A fitted model's guesses for known or invented materials (not calculations):

With ML-hybrid DFT (HSE06), we obtain for amorphous 61SiO2–25.3La2O3–4.5Al2O3–9.1TiO2 (mol%) (remark: a learned potential made the glass) an estimated Eg (with band tails) of 5.11 eV.
With ML-hybrid DFT (HSE06), we obtain for amorphous Si0.64Al0.36O1.108N0.475 (remark: a learned potential made the glass) an estimated Eg (with band tails) of 4.66 eV.
With ML-hybrid DFT (HSE06), we obtain for amorphous Si0.61Ta0.39O1.287N0.606 (remark: a learned potential made the glass) an estimated Eg (with band tails) of 3.31 eV.
Calculations on amorphous As41Ga10Se49 with ML-hybrid DFT (HSE06) (remark: a learned potential made the glass) yield an estimated band gap (tail states excluded) of 2.01 eV.